Estimates from a network trained on simulations for known or invented materials (not first-principles results).

We ran ML-HSE06+SOC on the Ga0.6875Al0.3125As–AlSb0.125As0.875 heterointerface grown on GaAs(001) (remark: this method failed a lab check) and found that its valence band offset of the first layer with respect to the second layer is 0.11 eV.
When Si/Al0.4375Ga0.5625As on GaAs(001) is calculated with ML-HSE06+SOC (remark: this method failed a lab check), the valence band offset of the first layer with respect to the second layer is 0.13 eV.